These calculated values have been blurred a little, so none is exact

| compound | case | method | remark | thermodynamic +1/0 level above the valence band [eV] |
|---|---|---|---|---|
| monoclinic HfO2 | nearest-neighbour pair of a single Sc atom replacing Hf and La at a site normally held by Hf | approximate HSE06 | the host may rearrange around La_Hf–Sc_Hf(+1); a lower state of La_Hf–Sc_Hf(+1) may be missing; the host may rearrange around La_Hf–Sc_Hf(0) | 0.95 |